All results below come from a machine-learned surrogate that estimates what the named method would give; none is a calculation or measurement. Some random noise has been added.

The estimated HSE06 data give the binding energy (cost of moving the two defects far apart, all species neutral) for the nearest-neighbour pair of Sb occupying one O site and substitutional Sn on the Si site in α-quartz SiO2 as 0.4 eV.
Within the estimated HSE06 approximation, the defect-pair binding energy (all species neutral, positive for attraction) for a single As atom replacing B immediately neighbouring Cl at an interstitial site in cubic BN takes the value 3.54 eV.
Method: estimated HSE06; property: defect binding energy (pair and separate parts all uncharged, positive means bound); structure: a defect pair in BN (F-43m) with a single Si atom replacing N next to Mo at a site normally held by B; value: about 0.5 eV.
Estimated HSE06 | an extra O atom on the monolayer paired with an extra F atom on the monolayer at nearest-neighbour distance in monolayer WS2 | neutral-pair binding energy (positive when the pair is more stable than its separate neutral parts) | 1.13 eV
Applied to the nearest-neighbour pair of Mg substituting for Y and an extra Co atom between lattice sites in bixbyite Y2O3, estimated HSE06 gives the complex binding energy (sum of the two neutral formation energies minus that of the neutral pair) as about 5.4 eV.
With estimated HSE06, the binding energy (energy released when two neutral defects form a neutral pair) for a single Ta atom replacing Mo and Hf on the Mo sublattice side by side in monolayer MoS2 is about 0.58 eV.
The short answer is that the estimated HSE06 neutral complex binding energy for MgO with the Sc interstitial sitting right next to the F_i defect is 7.29 eV.
The estimated HSE06 result for the binding energy (separated minus paired, all defects neutral) of Fe substituting for Be and H at an interstitial site on neighbouring sites in wurtzite BeO is 1.32 eV.
